Estimated by a model fitted to DFT

compound; functional; remark; ideal work of separation [J m-2]
Hf(10-10)/PtSi(101) interface; ML-predicted r²SCAN+rVV10; -; 4.1
Ti2N(110)/Li2CeP2(0001) interface; ML-predicted r²SCAN+rVV10; this method failed a lab check: work of separation; 2.3
Cs(100)/PbS(110) interface; ML-predicted r²SCAN+rVV10; this method failed a lab check: work of separation; 0.7
Pd2B(101)/ScAlN2(100) [wurtzite (11-20)] interface; ML-predicted r²SCAN+rVV10; this method failed a lab check: work of separation; 2
WB2(0001)/NdHg(111) interface; ML-predicted r²SCAN+rVV10; -; 3.3
Tb(0001)/V3Sn(111) interface; ML-predicted r²SCAN+rVV10; -; 3.3
Ni2Ge(001)/BaO(100) interface; ML-predicted r²SCAN+rVV10; this method failed a lab check: work of separation; 1.6
NdGaO3(100)/ZrGeTe4(010) interface; ML-predicted r²SCAN+rVV10; -; 0.5
Ti(0001)/BaF2(111) interface; ML-predicted r²SCAN+rVV10; this method failed a lab check: a work of adhesion's change between two substrates; 1
LaCu2(0001)/ZrSi2(010) interface; ML-predicted r²SCAN+rVV10; -; 3.3
Pnma CaH2(001) on Pnma LaYO3(110); ML-predicted r²SCAN+rVV10; -; 1.2
Sn(101)/PrB6(111) interface; ML-predicted r²SCAN+rVV10; -; 1
Pd(110)/MgV2O6(001) interface; ML-predicted r²SCAN+rVV10; this method failed a lab check: work of separation; 1.1
RuSb2(101)/RuSi(110) interface; ML-predicted r²SCAN+rVV10; -; 2.7
Ag2O3(010)/RbLaO2(10-14) interface; ML-predicted r²SCAN+rVV10; -; 1.7
Sr2TiO4(001)/NaHoS2(10-14) interface; ML-predicted r²SCAN+rVV10; -; 1.4